We used a machine-learned model to estimate what the named method would give for every value below; these are not calculations or measurements. Some random noise has been added.

For the segregation energy per dopant atom for an interstitial vanadium atom at the interface that SiGe(110) forms with strontium monosilicide (remark: an idealized interface), the ML-estimated r2SCAN value is -1.8 eV.
Checked the ML-estimated HSE06 association energy (energy released on pairing, with all species neutral) for La substituting for W and the Pd adatom on neighbouring sites in tungsten disulfide monolayer and got 2.46 eV.
With ML-estimated HSE06, the pair binding energy for neutral pair from neutral constituents (energy released on pairing) for Ta on Ge's site next to Zr on Ge's site in zinc-blende SiGe (F-43m, an ordered alloy) is about 0.6 eV.
The defect-pair binding energy (all species neutral, positive for attraction) that ML-estimated HSE06 assigns to one Ca atom in place of a host Mo atom directly beside an added Nb atom on top of the layer in molybdenum diselenide monolayer is about 2.1 eV.
For interstitial Na at the interface between Cr<sub>3</sub>Ge and SiGe(001) (remark: an idealized interface), we find the ML-estimated r2SCAN segregation energy (final minus initial energy as the dopant leaves the semiconductor interior for the best interface site) to be -1.73 eV.
Q: What is the ML-estimated HSE06 binding energy Eb (energy released on pairing) for neutral pair from neutral constituents for Cu in an interstitial position neighboring Y on the Sc site in C-type Sc2O3? A: 0.9 eV.
Density functional theory with ML-estimated HSE06 puts the binding energy of the complex for neutral pair from neutral constituents (> 0 is attractive) for the (Al_Ge–Nb_Ge) defect complex in α-germanium at 0.42 eV.
The E_bind (> 0 is attractive) for neutral pair from neutral constituents obtained with ML-estimated HSE06 for a Mo-on-Zn substitution next to the Te vacancy in zinc telluride is 0.4 eV.
With ML-estimated HSE06, the binding energy (positive if they attract) (between neutral defects) for a vacancy of Se next to interstitial Mo in zinc-blende ZnSe (F-43m) is 2.3 eV.
The short answer is that the ML-estimated r2SCAN interface segregation energy (referenced to the dopant inside the semiconductor, negative if the best interface site attracts it) for Ga on a host lattice site at the boundary between SiGe<sub>3</sub>(001) and a film of Hf<sub>0.7</sub>Ga<sub>0.3</sub>O<sub>1.85</sub> (remark: an idealized interface; a learned potential made the glass) is 0.18 eV.
Question: For Ge-site Cr neighboring the Cu interstitial in quartz-type germanium oxide, what is the complex binding energy for neutral pair from neutral constituents (positive if bound) in ML-estimated HSE06? Answer: about 3.37 eV.
The ML-estimated r2SCAN number for the interface segregation energy (referenced to the dopant inside the semiconductor, negative if the best interface site attracts it) of N substituting for Si at the plane of contact between BaGe<sub>6</sub> and silicon(001) (remark: an idealized interface) is about -2.4 eV.
We report the ML-estimated HSE06 binding energy of the complex (neutral pair from neutral constituents, isolated defects minus complex) for $\mathrm{Be_{Hf}}$-$\mathrm{Al_{i}}$ in monoclinic HfO$_{2}$ as 7.00 eV.
When substitutional Ni on the Cu site adjacent to the Mo interstitial (Ni$_{Cu}$–Mo$_{i}$) in cuprite cuprous oxide is treated with ML-estimated HSE06, the association energy (positive means attraction) for neutral defects is 1.4 eV.
For Au on Ce's site next to Se on O's site in ceria (CeO2) (Fm-3m), the binding energy E_b (energy released on pairing) for neutral pair from neutral constituents expected from ML-estimated HSE06 is about 1.7 eV.
In this work, the binding energy (neutral defects, energy released on pairing) for S at the N position neighboring Au at the B position in h-boron nitride (P6<sub>3</sub>/mmc) at the ML-estimated HSE06 level is 6.0 eV.
